Estimates for ideal, clean interfaces

ML-predicted r2SCAN+rVV10 gives a Zr5Si3 (10-10)/Si2CN4 (100) stack (remark: this method failed a lab check: work of separation) a work of separation of 2.46 J/m². ML-predicted r2SCAN+rVV10 predicts that Pnma Ni2Si(001) on Pm-3m YPd3(111) has a work of separation of 3.5 J/m². ML-predicted r2SCAN+rVV10 predicts that a Ni (100)/AlInP2 (001) [zincblende (100)] stack (remark: this method failed a lab check: work of separation) has a work of separation of 2.92 J/m². ML-predicted r2SCAN+rVV10 predicts that a NdMg2 (110)/Mo3B2 (100) stack has a work of separation of 3.32 J/m².